Machine-learning estimates for real and hypothetical materials

Crystal	Symmetry	Case	Functional	Result
CuMgP₂O₇	C2, monoclinic	absolute temperature 300 K	ML-DFT-r2SCAN	isotopically pure lattice thermal conductivity 2.69 W m⁻¹ K⁻¹
LaPdBi	F-43m	at 300 K	ML-r2SCAN+rVV10	isotopically pure lattice thermal conductivity 3.22 W m⁻¹ K⁻¹
SrLi₈Si₄Pb₃Se₁₆	R-3, rhombohedral	temperature: 300	ML-DFT-r2SCAN	r2SCAN-BTE orientationally averaged lattice thermal conductivity at room temperature in the isotopically pure limit 0.47 W m⁻¹ K⁻¹
ZnMnF₄	Cc, monoclinic	absolute temperature 300 K	ML-r2SCAN+U	isotopically pure lattice thermal conductivity 3.3 W m⁻¹ K⁻¹
KHg₂AlSe₄	I222, orthorhombic	absolute temperature 300 K	ML-r2SCAN+rVV10	isotopically pure lattice thermal conductivity 0.56 W m⁻¹ K⁻¹
K₃HfNbSe₆	Cmmm, orthorhombic	-	ML-r2SCAN+rVV10	r2SCAN-BTE orientationally averaged lattice thermal conductivity at room temperature in the isotopically pure limit 0.88 W m⁻¹ K⁻¹
Na2MoO4	P-1	at 300 K	ML-DFT-r2SCAN	isotopically pure lattice thermal conductivity 1.16 W m⁻¹ K⁻¹
RbTl2BSe3	P21/m	at 300 K	ML-r2SCAN+rVV10	isotopically pure lattice thermal conductivity 0.319 W m⁻¹ K⁻¹
Mn₃Pt₂SeO₁₁	P6₃/mmc, hexagonal	absolute temperature 300 K	ML-DFT-r2SCAN	isotopically pure lattice thermal conductivity 11.4 W m⁻¹ K⁻¹
Sc₃AsO₆	P2₁/m, monoclinic	absolute temperature 300 K	ML-r2SCAN+rVV10	isotopically pure lattice thermal conductivity 4.7 W m⁻¹ K⁻¹
C₆H₆AgNO₂	P2₁/c, monoclinic	absolute temperature 300 K	ML-r2SCAN+rVV10	isotopically pure lattice thermal conductivity 1.25 W m⁻¹ K⁻¹
SnTe₃Mo₂O₁₇	C2/c, monoclinic	absolute temperature 300 K	ML-DFT-r2SCAN	isotopically pure lattice thermal conductivity 14.7 W m⁻¹ K⁻¹